In₀.₆₂₅Al₀.₁₈₇₅Ga₀.₁₈₇₅As/Al₀.₁₂₅Ga₀.₈₇₅As₀.₁₈₇₅Sb₀.₈₁₂₅ heterostructure on a (001) InAs₀.₃₇₅P₀.₆₂₅ substrate by ML-HSE06+SOC (remark: this method failed a lab check) -> conduction band offset (Al₀.₁₂₅Ga₀.₈₇₅As₀.₁₈₇₅Sb₀.₈₁₂₅ relative to In₀.₆₂₅Al₀.₁₈₇₅Ga₀.₁₈₇₅As) 0.63 eV
AgSiF₆ (space group P1̄, triclinic), at 300 K by ML-r2SCAN meta-GGA -> isotopically pure lattice thermal conductivity 3.4 W/(m·K)
SrMg₃SiN₄ (space group I4₁/a, tetragonal), chromium atom occupying a strontium lattice site (Cr_Sr), in the growth that favours it most by ML-r²SCAN with HSE06 band edges (remark: further charges may be stable) -> formation energy (EF = Eg/2) 2.37 eV
amorphous SiO₂–HfO₂ dielectric stack incorporating a layer of Cs–Nb–O with cation fractions of 75% Cs and 25% Nb by ML-r2SCAN meta-GGA (remark: a learned potential made the glass; this method failed a lab check; the HfO2 is largely crystalline) -> threshold voltage shift -1.732 V
amorphous hafnium oxynitride (HfO₁.₅₀₅N₀.₃₃) by ML-r²SCAN with HSE06's shift (remark: a learned potential made the glass; this method failed a lab check) -> predicted Tauc-plot optical bandgap 4.00 eV
PdGaSn (space group F4̄3m, cubic) by ML-r2SCAN meta-GGA -> Drude plasma frequency 7.53 eV
Sr₅Mg₂(AlO₃)₄F₂ (space group C2/c, monoclinic) by ML-r2SCAN meta-GGA (remark: without LO-TO splitting) -> maximum zone-center phonon frequency (no LO-TO splitting) 874 1/cm
CsTh2Ga2Ge2N2 (space group Cmce), (100) surface by ML-r²SCAN+rVV10 -> surface formation energy 0.26 J/m2
Fe₃Hf₂B₂ (space group Cmmm, orthorhombic), (010) slab by ML-r2SCAN meta-GGA -> surface formation energy 2.43 J/m2
Cr₄CoAl₂ (space group R3̄m, rhombohedral), (112̄0) slab by ML-RPBE -> energy of sulfur adsorption with the revised Perdew–Burke–Ernzerhof (RPBE) functional -2.40 eV
BaMnO3 (space group Pnma), (120) surface by ML-r²SCAN+U -> surface formation energy 0.87 J/m2
(NH4)2PbF6 (space group P63mc) by ML-r²SCAN+U+rVV10 -> mh* 2.32 m0